Calculated results with some random noise added

| compound | symmetry | case | theory | remark | result |
|---|---|---|---|---|---|
| wurtzite AlN | P63mc | Be on Al's site next to Mg on Al's site | approximate HSE | - | transition level above valence band (0/-1) 0.91 eV |
| monoclinic hafnium oxide | P2$_{1}$/c | N$_{O}$-Si$_{Hf}$ complex | approximate HSE | some electrons of N_O–Si_Hf(-2) may be the host's own | transition level above valence band (-1/-2) 5.62 eV |
| cubic yttrium oxide | - | Al$_{Y}$-N$_{O}$ complex | approximate HSE | - | transition level above valence band (+2/0) 2.37 eV |
| C | Fd-3m | interstitial H | approximate HSE | - | transition level above valence band (0/-1) 4.09 eV |
| monoclinic zirconia | P2$_{1}$/c | Ti$_{Zr}$-O$_{i}$ complex | approximate HSE | - | transition level above valence band (0/-2) 2.12 eV |
| corundum (alumina) | - | Ge$_{Al}$-O$_{i}$ complex | approximate HSE | - | transition level above valence band (-1/-3) 5.92 eV |
| zincblende Si$_{0.5}$Ge$_{0.5}$ | - | V$_{Si}$, an ordered alloy | approximate HSE | at or just beyond a band edge in HSE06 | transition level above valence band (+2/+1) 0.29 eV |
| wurtzite gallium nitride | - | Mg$_{Ga}$-Sc$_{Ga}$ complex | approximate HSE | - | transition level above valence band (0/-1) -0.05 eV |
| α-quartz silica | P3$_{2}$21 | N$_{O}$-P$_{Si}$ complex | approximate HSE | the host may rearrange around N_O–P_Si(-2) | transition level above valence band (0/-2) 7.42 eV |
| β-silicon nitride | - | Ge$_{Si}$-V$_{Si}$ complex | approximate HSE | Ge_Si–v_Si can rearrange into a lower defect | transition level above valence band (0/-1) 0.83 eV |
| 4H-silicon carbide | - | B$_{C}$-F$_{i}$ complex | approximate HSE | - | transition level above valence band (0/-2) 2.44 eV |
| cubic indium oxide | - | Mo$_{In}$-Zn$_{In}$ complex | approximate HSE | - | transition level above valence band (+2/+1) 1.62 eV |
| fluorite calcium fluoride | - | Na$_{Ca}$-O$_{F}$ complex | approximate HSE | the host may rearrange around Na_Ca–O_F(+1) | transition level above valence band (+2/+1) 0.58 eV |
| β-Ga2O3 | C2/m | Ti on Ga's site next to a vacancy of O | approximate HSE | - | transition level above valence band (+1/0) 3.09 eV |
| ordered Hf$_{0.5}$Zr$_{0.5}$O$_{2}$ | Pc | Ta$_{Hf}$-V$_{O}$ complex, an ordered alloy | approximate HSE | - | transition level above valence band (-2/-3) 4.57 eV |
| tetragonal strontium titanate | - | V$_{O}$-V$_{Ti}$ complex | approximate HSE | sensitive to the host's soft mode; the perfect host can distort, which the reference lacks; the host may rearrange around v_O–v_Ti(+2); a lower state of v_O–v_Ti(+2) may be missing; the host may rearrange around v_O–v_Ti(+1) | transition level above valence band (+2/+1) 1.32 eV |